All results below come from a machine-learned surrogate that estimates what the named method would give; none is a calculation or measurement. Some random noise has been added.

In ML-estimated r2SCAN, the segregation energy (negative when the best interface site is more stable than a site inside the semiconductor) associated with one Zr atom in an interstitial position at the Ge(001) face beneath a layer of Y3Si5 (remark: an idealized interface) is -1.0 eV.
The ML-estimated r2SCAN functional places the interface segregation energy for the C-on-Si substitution at the interface that SiGe(110) forms with Y2Au (relaxed from COD 2018284) (remark: an idealized interface) at about -0.90 eV.
For the Au interstitial in the interfacial region of Pt/Ge(111) (remark: an idealized interface), the segregation energy per dopant atom at the ML-estimated r2SCAN level of theory is about -2.2 eV.
Q: What is the ML-estimated r2SCAN best-site segregation energy for Bi substituting for Si placed at the CuAl (relaxed from COD 9017528)-on-Si(110) interface (remark: an idealized interface)? A: -1.40 eV.
For a system consisting of the Sn-on-Si substitution at the interface of TiPt3 on Si(110) (remark: an idealized interface), the ML-estimated r2SCAN best-site segregation energy (interface minus semiconductor interior) is -0.6 eV.
